Approximate values from a learned model for materials that may not exist (not calculations)

[ML-r2SCAN] monoclinic BeNd2O4 [P21/c]: refractive index = 2.0
[ML-HSE06] MnHfPbO6 [P-421m]: refractive index = 2.4
[ML-HSE06, on the structure from r2SCAN+U, of the electrons alone, at long wavelengths] monoclinic AlMoO5 [Cc]: refractive index = 1.9
[ML-HSE06] triclinic BeFeNa2PS3 [P-1]: refractive index = 2.3